# Neural-network predictions (not simulated directly)

* SrZnCdAs2 (P21, no. 4): ML-r²SCAN+rVV10 elastic constant (C13) 33 GPa
* AgCd2AlTe4 (I-42m, no. 121), at T = 300 K: ML-r²SCAN+rVV10 tunnelling percent of conductivity 4
* tetragonal zinc germanium arsenide (100) on top of cubic rubidium fluoride (100): ML-r²SCAN+rVV10 shortest distance across 2.0 Å
* CuGeF6 (P-1, no. 2): ML-r²SCAN+U gap slope with pressure -18 meV/GPa